# ML estimates for known or invented materials (not first-principles results)

Formula, Space group, Case, Theory, Remark, Result
a-ZnPGeSiOx (Zn:P:Ge:Si = 42:29:16:13), -, -, ML-r²SCAN+rVV10, a learned potential made the glass, tensile modulus 64 GPa
F in Au at 750 K, -, -, ML-r2SCAN, -, ΔG_seg (bulk → GB) -0.43 eV
amorphous Si80Al12Y8 oxide, -, -, ML-HSE06, a learned potential made the glass, predicted band gap E_g including band-tail states 6.04 eV
orthorhombic Ba₅Si₂N₆, "P2₁2₁2₁, no. 19", "neutral N monovacancy (V_N), nitrogen chemical potential at its upper limit", ML-r2SCAN, -, energy of formation 2.67 eV
orthorhombic Pd₈SnTl₆Mg, "Pmmm, no. 47", -, ML-r2SCAN, -, formation energy from the elements -0.32 eV per atom
MgSe2, Pa-3, "Cl on Se's site, in the growth that favours it most", ML-r²SCAN with HSE06 band edges, further charges may be stable, formation energy with the Fermi level at midgap 1.19 eV
film of cubic BaF₂(111) on tetragonal CuGaS₂(110), -, -, ML-r²SCAN+rVV10, this method failed a lab check, work of separation (WoS) 0.60 J/m²
triclinic Bi₂Mg₂BaS₃O₁₅, "P1̄, no. 2", -, ML-HSE06, -, predicted bandgap 5.68 eV
a-PbTiLaWOx (Pb:Ti:La:W = 49:22:21:8), -, -, ML-r²SCAN+rVV10, a learned potential made the glass, formation energy -2.48 eV per atom
AuBrSe2, Pna21, -, ML-HSE06, -, formation energy from the elements -0.08 eV per atom
tetragonal ZnLuC(101) surface, "P4₂/mmc, no. 131", -, ML-PBEsol, -, workfunction 3.27 eV
cubic Fe₆LuBiBa₂, "Fm3̄m, no. 225", at a temperature of 300 K, ML-r2SCAN, -, isotopically pure lattice thermal conductivity 2.63 W/(m·K)
tetragonal Cr₂GdGe₂C, "P4/mmm, no. 123", "neutral Ge monovacancy (V_Ge), germanium chemical potential at its upper limit", ML-r2SCAN, -, energy of formation 1.80 eV
"PbSnO₃/CaHf₀.₅Sn₀.₅O₃, pseudomorphic on NaNbO₃(001)", -, -, an ML model of a dielectric-dependent hybrid+SOC, this method failed a lab check, conduction band lineup (second layer measured from the first layer) 2.61 eV
Na3OsO4(OH)2, P21/m, -, ML-r2SCAN, -, ε(0) 8.3
trigonal VRhPtO₆, "P3̄1c, no. 163", -, ML-r²SCAN+U, -, conduction-band effective mass 1.45 m_0
amorphous Si87Al11Ba2 oxide, -, -, ML-r²SCAN+rVV10, a learned potential made the glass, tensile modulus 69 GPa
monoclinic NbMg₂Li₃O₆, "C2/m, no. 12", "neutral O monovacancy (V_O), oxygen chemical potential at its upper limit", ML-HSE06, -, energy of formation 6.64 eV
orthorhombic Nb₄AlDy, "Cmmm, no. 65", -, ML-PBEsol, -, intrinsic resistivity at 300 K 51 μΩ·cm
orthorhombic Ag₈GeS₆, "Pna2₁, no. 33", Yb-for-Ge substitution (Yb_Ge), ML-DD-RSH-CAM, further charges may be stable, (0/-) defect level above the top of the valence band 0.66 eV
hexagonal AlSc₄N₃, "P6₃/mmc, no. 194", -, ML-r2SCAN, -, bulk modulus 150 GPa
monoclinic Ba₃Cl₈(100) surface, "P2₁/c, no. 14", -, ML-r²SCAN+rVV10, -, specific surface energy 0.33 J/m²
rhombohedral Hf₂Y₂SiCSe₂, "R3̄m, no. 166", -, ML-r2SCAN, -, formation energy from the elements -1.35 eV per atom
uzonite (tetraarsenic pentasulfide), -, Ge-for-As substitution (Ge_As), "an ML model of the study of a defect (r²SCAN+rVV10, against HSE06's band edges)", further charges may be stable, defect formation energy at mid-gap under the most favorable growth conditions 0.93 eV